Estimated by a model fitted to DFT

- ZnO (zinc(II) oxide), defect pair of N on the O site and Ta on the Zn site (NO–TaZn): ML-HSE (remark: shallow levels aren't counted) (+2/+1) level's depth below the conduction band minimum 0.19 eV
- β-gallia (C2/m, No. 12), defect pair of In on the Ga site and Li on the Ga site (InGa–LiGa): ML-predicted HSE (remark: shallow levels aren't counted) (-1/-2) level's depth below the conduction band minimum 2.55 eV
- zircon-type hafnium orthosilicate, defect pair of F on the O site and I on the O site (FO–IO): ML-predicted HSE (remark: shallow levels aren't counted) (+3/+2) level's depth below the conduction band minimum 6.92 eV
- alpha-beryllia, defect pair of Cl on the O site and Na on the Be site (ClO–NaBe): ML-estimated HSE (remark: shallow levels aren't counted) (+3/+2) level's depth below the conduction band minimum 9.57 eV